# Learned estimates of DFT results for real and hypothetical materials

C54 RuAl₂, Be_Al, optimal growth conditions for forming the defect / ML-r2SCAN with HSE06 band edges (remark: further charges may be stable) / defect formation energy at mid-gap: 0.01 eV
R3̄c Ga₂O₃ (0001)/Pm3̄m SrTiO₃ (100) / ML-r2SCAN+rVV10 with HSE06 band edges / VBO (Ga₂O₃ relative to SrTiO₃): -0.72 eV
Li8P2S [Cc] / ML-hybrid DFT (HSE06) / estimated energy gap: 2.30 eV
Fd3̄m ZrW₂ (111)/Fm3̄m SrSe (100) / ML-r2SCAN+rVV10 (remark: this method failed a lab check) / work of separation: 1.43 J/m²
Zr₂Ga [#140] / ML-DFT (r2SCAN) / B0: 112 GPa
ordered Rb₀.₇₅Li₀.₂₅Br [#12] / ML-DFT (r2SCAN) / ion-clamped dielectric constant (r²SCAN): 2.51
interface of AlP with In₀.₁₈₇₅Al₀.₈₁₂₅As₀.₅₆₂₅P₀.₄₃₇₅, (001) orientation, at the in-plane lattice constant of GaAs / ML-HSE06 + spin-orbit coupling (remark: this method failed a lab check) / CBO (In₀.₁₈₇₅Al₀.₈₁₂₅As₀.₅₆₂₅P₀.₄₃₇₅ relative to AlP): 0.39 eV
amorphous Si73Al23Ti4 oxide / an ML model of a learned potential / specific mass: 2.28 g cm⁻³
a-Hf₀.₆Lu₀.₃₄Al₀.₀₆O₀.₇₂N₀.₇₂ / ML-DFT (r2SCAN) (remark: a learned potential made the glass) / DC dielectric constant: 21.4
a-Ge₅₈S₃₃Te₉ / ML-r2SCAN+rVV10 (remark: a learned potential made the glass) / E-modulus: 42.6 GPa
LaRuAs [#129], neutral Vac_Ru, Ru-rich / ML-DFT (r2SCAN) / formation energy: 0.51 eV
Ca₄YbErMo₄O₁₀(110) [#4] / ML-r2SCAN+U / specific surface energy: 1.32 J/m²
Li3As [P63/mmc], (11-20) surface, from the bulk band edges / ML-hybrid DFT (HSE06) / valence band maximum below the vacuum level: 3.64 eV
interface of CaZrO₃ with SrₓPb₁₋ₓTiO₃ (x = 0.5), (001) orientation, at the in-plane lattice constant of SrTiO₃ / an ML model of a dielectric-dependent hybrid + spin-orbit coupling (remark: this method failed a lab check) / CBO (Sr₀.₅Pb₀.₅TiO₃ relative to CaZrO₃): -2.16 eV
TeAs₃W₄Se₆N [#14] / ML-r2SCAN+rVV10 / elastic shear modulus: 30.9 GPa
AcRuTa [#216] / ML-DFT (r2SCAN) (remark: without LO-TO splitting) / ω_max(Γ): 172 cm-1
Ge in Co at 600 K / ML-DFT (r2SCAN) / grain boundary segregation free energy: -0.32 eV
LiNO3 [R3c], neutral N vacancy, N-rich / ML-DFT (r2SCAN) / formation energy: 2.76 eV
BaPu₂O₅ [#5] / ML-hybrid DFT (HSE06) (remark: without LO-TO splitting) / ω_max(Γ): 620 cm-1
a-S₆₂Ge₁₇Si₈Ga₈Se₅ / ML-r2SCAN+D3 (remark: a learned potential made the glass) / estimated electronic gap not counting tail states: 2.24 eV
interface of HgₓMg₁₋ₓS (x = 0.3125) with AlAs, (001) orientation, at the in-plane lattice constant of InP / ML-HSE06 + spin-orbit coupling (remark: this method failed a lab check) / VBO (Hg₀.₃₁₂₅Mg₀.₆₈₇₅S relative to AlAs): -1.22 eV
amorphous MgₓBa₁₋ₓO (x = 0.8) deposited on GaN / ML-r2SCAN with hybrid band edges (remark: a learned potential made the glass; this method failed a lab check) / ΔEc (Mg₀.₈Ba₀.₂O₁ relative to GaN): 1.20 eV
GeNb2O7 [P-1] / ML-hybrid DFT (HSE06) / ε_inf: 4.45
Mn [#229], dilute Ba dopant / ML-DFT (r2SCAN) / impurity solution energy relative to its pure element: 4.47 eV
amorphous Nb₀.₇Ta₀.₃O₂.₅ deposited on 4H-SiC / ML-r2SCAN with hybrid band edges (remark: a learned potential made the glass; this method failed a lab check) / ΔEc (Nb₀.₇Ta₀.₃O₂.₅ relative to 4H-SiC): -0.09 eV
CuLa₂Se₄O₁₆ [#2], neutral Vac_La, La-rich / ML-DFT (r2SCAN) / formation energy: 14.57 eV
CdAlBiTe [#160] / ML-DFT (r2SCAN) / direction-averaged phonon thermal conductivity of the isotopically pure crystal at 300 K from the Boltzmann transport equation with r2SCAN: 6.7 W/(m·K)
amorphous Al₂O₃–Y₃Al interface / ML-DFT (r2SCAN) (remark: a learned potential made the glass; this method failed a lab check) / EWF: 3.40 eV
ZrZn₃ [#139] / ML-r2SCAN, from the Fermi surface / ⟨ħω_p⟩: 4.61 eV
a-SiO₂-Ta₂O₅-TiO₂ (molar ratio 70.8:12.4:16.9) / ML-hybrid DFT (HSE06) (remark: a learned potential made the glass) / estimated E_gap (incl. tail states): 4.91 eV
Ti4V2In5 [P2/m], (10-1) surface / ML-DFT (r2SCAN) / specific surface energy: 1.20 J/m²
KPdTiF₇ [#52] / ML-DFT (r2SCAN) (remark: without LO-TO splitting) / ω_max(Γ): 651 cm-1